# Estimates from a network trained on simulations for materials that may not exist (not simulated directly)

Ag2MgGeS4 [I-4] (300 K) was studied in ML-r2SCAN, where its isotope-pure lattice thermal conductivity (LTC) equals 0.64 W m⁻¹ K⁻¹.
Within ML-r2SCAN+U, Sr15La4Mn3O26 [C2/m] (300 K) is found to have an isotope-pure lattice thermal conductivity (LTC) of 2.53 W m⁻¹ K⁻¹.
Ba3ThS3IN [P-1] (300 K) was studied in ML-r2SCAN, where its isotope-pure lattice thermal conductivity (LTC) equals 1.10 W m⁻¹ K⁻¹.
Zr2Pt2MnBi [I-42d] (at 300 K) was studied in ML-r2SCAN, where its isotope-pure lattice thermal conductivity (LTC) equals 5.8 W m⁻¹ K⁻¹.